Machine-learning estimates, not calculations

1. 4H-silicon carbide in #186, diffusion of silicon-site lanthanum via silicon vacancies, 2- charge state: ML-DFT-r2SCAN migration barrier 3.84 eV
2. tetragonal zirconia in #137, interstitial palladium diffusion, neutral charge state: estimated DFT-r2SCAN migration barrier 1.26 eV